ML-r²SCAN+rVV10 predicts that amorphous Ni50Ti36P14 oxide (remark: a learned potential made the glass) has a Young's modulus of elasticity of 100 GPa. ML-r2SCAN meta-GGA gives a dilute Si solute in Ru (P63/mmc) a dissolution energy from the elemental solute of -0.48 eV. ML-r2SCAN meta-GGA predicts that the cubic NaSrScCoO6 (100) surface (No. 216) has an ionisation energy of 5.19 eV. ML-r²SCAN+rVV10 gives tetragonal ErCoB (No. 129) a bulk modulus of 102 GPa. ML-r²SCAN with HSE06 band edges predicts that O on F's site in BaSiF6 (R-3m) (remark: further charges may be stable) has a (0/-1) level relative to the valence band maximum of 4.39 eV. ML-HSE06 hybrid DFT gives tetragonal Ca4Sb2S (No. 122) a predicted E_gap of 1.75 eV. ML-HSE06 hybrid DFT gives melt-quenched amorphous La0.76Ge0.24O1.042N0.385 (remark: a learned potential made the glass) a predicted gap with tail states of 3.56 eV. ML-r²SCAN with HSE06 band edges predicts that Be on B's site in Ba6SrZr(BO3)6 (R-3) (remark: further charges may be stable) has a (0/-1) level relative to the valence band maximum of 1.38 eV. ML-r²SCAN+rVV10 predicts that orthorhombic Ca6N3HBr2 (No. 19) has a hole effective mass m_p* of 15.6 m₀. ML-r2SCAN meta-GGA predicts that Zr3Ni2Si4 (R3m) has a plasma energy ħω_p of 2.22 eV. ML-HSE06 hybrid DFT gives Te incorporated on the As sublattice in orthorhombic ordered Mg0.5Zn0.5As2 (No. 17) (remark: further charges may be stable) a (+1/0) level relative to the valence band maximum of 1.31 eV. ML-r²SCAN+rVV10 gives melt-quenched amorphous Si0.71Al0.17Sr0.12O1.514N0.187 (remark: a learned potential made the glass) a mass per unit volume of 2.75 g cm⁻³. ML-r2SCAN meta-GGA gives tetragonal Ba2Pd3Au4Ge (No. 115) a plasma energy ħω_p of 3.46 eV. ML-r²SCAN+rVV10 gives melt-quenched amorphous Ge40Sb8Se22Te30 (remark: a learned potential made the glass) an energy of formation ΔE_f of -0.01 eV/atom. ML-r²SCAN+rVV10 gives Al(111) on Mo2C(101) (ζ-Fe2N structure) (remark: this method failed a lab check) a W_sep of 3.42 J m-2. ML-r2SCAN meta-GGA gives amorphous SiO2/HfO2 with an oxide layer of 75% Be and 25% Gd (remark: a learned potential made the glass; this method failed a lab check; the HfO2 is largely crystalline) a V_t shift of -0.089 V. ML-r²SCAN with hybrid band edges predicts that amorphous Si0.8Sn0.2O2 on 4H-SiC (remark: a learned potential made the glass; this method failed a lab check) has a conduction-band offset ΔE_c (Si0.8Sn0.2O2 relative to 4H-SiC) of 0.94 eV. ML-r²SCAN with HSE06 band edges predicts that an Al vacancy in tetragonal AgAlSe2 (No. 122) (remark: further charges may be stable) has a (0/-1) level relative to the valence band maximum of 0.86 eV. ML-r2SCAN meta-GGA gives tetragonal Ho5GaS4 (No. 87) (remark: 4f levels left out) a predicted E_gap of 0.00 eV. ML-r²SCAN+rVV10 gives the (110) surface of Hg2SiTe4 (I-4) (from the bulk band edges) an ionisation energy of 5.35 eV. ML-r²SCAN and r²SCAN+rVV10 predicts that Ca3InAs3 (Cmce) has a static relative permittivity of 18.7. ML-HSEsol predicts that monoclinic Y9BeZnBi3O20 (No. 5) has a predicted E_gap of 3.65 eV. ML-r2SCAN meta-GGA gives monoclinic BaAg2HfF8 (No. 10) a static relative permittivity of 10.2. ML-r2SCAN meta-GGA gives the (0001) surface of La2PdRh3 (P63/mmc) an electron work function of 2.56 eV.